Neither calculated nor measured, every value below is a machine-learned model's estimate of what the named method would find. Some random noise has been added.

ML-predicted HSE06 binding energy for one Se atom in place of a host Si atom adjacent to F at a site normally held by Si in Si (Fd-3m) (remark: all defects neutral): 2.28 eV.
For a system consisting of the nearest-neighbour pair of one O atom in an interstitial position and B occupying one Si site in SiGe (F-43m), the ML-predicted HSE06 binding energy (drop in energy from two distant neutral defects to one neutral pair) is 0.0 eV.
In the ML-predicted HSE06 description of the Mn interstitial immediately neighbouring an interstitial Ru atom in SiGe, the binding energy (cost of moving the two defects far apart, all species neutral) is 1.10 eV.
As for the W interstitial at the junction of amorphous Sc2O3 and Si3Ge(001) (remark: an idealized interface; a learned potential made the glass), the segregation energy (negative when the best interface site is more stable than a site inside the semiconductor) with ML-predicted r2SCAN comes out at -0.4 eV.
We report the ML-predicted r2SCAN+rVV10 impurity-modified work of separation for Sc(0001) deposited over 1.2e15 B atoms per square centimetre on TaN-ended Ta2N(11-21) (ε-Fe2N structure) (remark: this method has passed no lab check, and failed one on pairs that react) as 4.07 J/m².
We consider Pt(001) deposited over O at 2.6 atoms per nm² on HfSiO4(100) (zircon structure) (remark: not checked against measurements), for which the ML-predicted r2SCAN work of adhesion (energy per area to part the interface into relaxed surfaces, leaving the impurity where the energy is lower) is about 0.8 J/m².
The ML-predicted HSE06 number for the pairwise binding energy of one H atom in an interstitial position in the first coordination shell of the Sb-on-C substitution in SiC (F-43m) (remark: all defects neutral) is 0.22 eV.
[ML-predicted r2SCAN] The dopant segregation energy (best interface site relative to the semiconductor interior, negative if the interface is preferred) for an interstitial S atom at the buried interface of BaGe6-covered Si(110) (remark: an idealized interface) is -4.72 eV.
Based on ML-predicted HSE06, the binding energy (energy released when two neutral defects form a neutral pair) for the nearest-neighbour pair of the Pt interstitial and one Y atom in place of a host Ga atom in In0.5Ga0.5As, with In and Ga in alternate (001) planes (the real alloy is mostly random) is estimated at about 0.94 eV.
In this work, the interstitial-to-cluster binding energy for a single Pd interstitial attached to a single B3V defect in Ge (Fd-3m) (remark: all defects neutral) at the ML-predicted HSE06 level is 2.9 eV.
For an interface between Mo (bcc) and SiGe(001) containing one Sc atom in an interstitial position (remark: an idealized interface), ML-predicted r2SCAN gives the segregation energy (best interface site versus semiconductor bulk, negative values favour pile-up) as -2.4 eV.
Our ML-predicted HSE06 estimate of the pairwise binding energy for the 1NN complex of the Cu_W substitutional defect with S on the Se sublattice in monolayer WSe2 (remark: all defects neutral) is 0.5 eV.
Method: ML-predicted r2SCAN; property: interface segregation energy; structure: an interface between Yb and Si(001) containing one Mo atom in an interstitial position (remark: an idealized interface); value: about -1.6 eV.
Within the ML-predicted HSE06 approximation, the binding energy (energy released when two neutral defects form a neutral pair) for a single Be atom replacing Si and a vacant Hf site on neighbouring sites in hafnon, HfSiO4 takes the value about -0.27 eV.
Evaluating the energy of segregation (dopant at the optimal interface site minus dopant in the semiconductor) for Mg on a host lattice site at the junction of Hf2Au and Ge(110) (remark: an idealized interface) with ML-predicted r2SCAN gives -1.74 eV.
